Machine-learning estimates, not calculations

| formula | symmetry | case | theory | result |
|---|---|---|---|---|
| ferroelectric orthorhombic hafnium oxide | - | boron–fluorine defect pair (B(Hf)–F(O)) | ML-estimated HSE06 | pair binding energy (B(Hf)¹⁺ + F(O)¹⁺ ⇌ (B(Hf)–F(O))²⁺, isolated defects minus complex) 0.58 eV |
| monoclinic ZrO2 | P21/c | Se on O's site next to a vacancy of Zr | estimated HSE06 | pair binding energy (Fermi level at the host's own trapped hole's level, isolated defects minus complex) 3.5 eV |
| 2H-molybdenum disulfide | No. 194 | fluorine–nitrogen defect pair (F(S)–Nᵢ) | ML-estimated HSE06 | pair binding energy (E_F at the CBM, isolated defects minus complex) 1.04 eV |
| rutile tin dioxide | No. 136 | arsenic–indium defect pair (As(O)–In(Sn)) | ML-estimated HSE06 | pair binding energy (As(O)³⁺ + In(Sn)¹⁻ ⇌ (As(O)–In(Sn))²⁺, isolated defects minus complex) 2.01 eV |
| diamond cubic Si | Fd-3m | interstitial N next to interstitial Na | ML-estimated HSE06 | pair binding energy (Nᵢ⁰ + Naᵢ¹⁺ ⇌ (Nᵢ–Naᵢ)¹⁺, isolated defects minus complex) 0.6 eV |
| quartz (silica) | No. 154 | aluminum–strontium defect pair (Al(Si)–Sr(Si)) | ML-HSE06 | pair binding energy (Al(Si)⁰ + Sr(Si)²⁺ ⇌ (Al(Si)–Sr(Si))²⁺, isolated defects minus complex) 1.56 eV |
| wurtzite ZnO | P63mc | N on O's site next to interstitial F | surrogate HSE06 | pair binding energy (N(O)³⁺ + Fᵢ¹⁻ ⇌ (N(O)–Fᵢ)²⁺, isolated defects minus complex) 2.26 eV |
| ceria (CeO2) | Fm-3m | vacancy of O next to interstitial Co | ML-HSE06 | pair binding energy (V(O)²⁺ + Coᵢ⁴⁺ ⇌ (V(O)–Coᵢ)⁶⁺, isolated defects minus complex) -0.82 eV |
| sapphire (alumina) | - | vacancy–cobalt defect pair (V(Al)–Coᵢ) | ML-predicted HSE06 | pair binding energy (E_F at the CBM, isolated defects minus complex) 0.28 eV |
| 4H-silicon carbide | - | chlorine–nitrogen defect pair (Cl(C)–N(C)) | estimated HSE06 | pair binding energy (neutral defects, isolated defects minus complex) 1.12 eV |
| alpha-gallium nitride | - | yttrium–gallium defect pair (Y(Ga)–Gaᵢ) | estimated HSE06 | pair binding energy (Y(Ga)⁰ + Gaᵢ³⁺ ⇌ (Y(Ga)–Gaᵢ)³⁺, isolated defects minus complex) 1 eV |
| zinc-blende gallium arsenide | No. 216 | germanium–magnesium defect pair (Ge(Ga)–Mg(Ga)) | surrogate HSE06 | pair binding energy (Ge(Ga)¹⁺ + Mg(Ga)¹⁻ ⇌ (Ge(Ga)–Mg(Ga))⁰, isolated defects minus complex) 0.29 eV |
| alpha-beryllium oxide | - | hydrogen–sodium defect pair (Hᵢ–Naᵢ) | surrogate HSE06 | pair binding energy (neutral defects, isolated defects minus complex) 5.25 eV |
| fluorite calcium fluoride | - | germanium–sulfur defect pair (Ge(Ca)–S(F)) | ML-predicted HSE06 | pair binding energy (neutral defects, isolated defects minus complex) 2.06 eV |
| zircon-type hafnium silicate | - | beryllium–nitrogen defect pair (Be(Hf)–Nᵢ) | estimated HSE06 | pair binding energy (Be(Hf)¹⁻ + Nᵢ²⁺ ⇌ (Be(Hf)–Nᵢ)¹⁺, isolated defects minus complex) 4.57 eV |
| HfZrO4 | Pc | Ba on Zr's site next to interstitial Mn, an ordered alloy | ML-estimated HSE06 | pair binding energy (E_F at the CBM, isolated defects minus complex) -0.13 eV |
| zinc-blende SiGe | - | aluminum–magnesium defect pair (Al(Si)–Mg(Si)), alloy in an ordered configuration | ML-estimated HSE06 | pair binding energy (E_F at the VBM, isolated defects minus complex) 0.2 eV |
| wurtzite AlN | P63mc | Hf on Al's site next to Sn on Al's site | ML-predicted HSE06 | pair binding energy (neutral defects, isolated defects minus complex) 1.74 eV |
| hexagonal germanium dioxide | - | arsenic–potassium defect pair (As(Ge)–Kᵢ) | ML-predicted HSE06 | pair binding energy (neutral defects, isolated defects minus complex) 3.46 eV |
| cubic diamond (carbon) | - | nitrogen–platinum defect pair (N(C)–Pt(C)) | ML-predicted HSE06 | pair binding energy (neutral defects, isolated defects minus complex) 3.79 eV |
| diamond-cubic Ge | Fd-3m | Br on Ge's site next to Te on Ge's site | estimated HSE06 | pair binding energy (Br(Ge)⁰ + Te(Ge)²⁺ + 2 e⁻ ⇌ (Br(Ge)–Te(Ge))⁰, isolated defects minus complex) 1.54 eV |
| bixbyite In2O3 | Ia-3 | Ga on In's site next to Re on In's site | surrogate HSE06 | pair binding energy (neutral defects, isolated defects minus complex) 0.1 eV |
| monoclinic gallium oxide | - | arsenic–lithium defect pair (As(Ga)–Li(Ga)) | ML-estimated HSE06 | pair binding energy (As(Ga)⁰ + Li(Ga)²⁻ ⇌ (As(Ga)–Li(Ga))²⁻, isolated defects minus complex) 0.23 eV |
| 2H-tungsten disulfide | - | arsenic–lithium defect pair (As(S)–Liᵢ) | estimated HSE06 | pair binding energy (As(S)¹⁻ + Liᵢ¹⁺ ⇌ (As(S)–Liᵢ)⁰, isolated defects minus complex) 0.59 eV |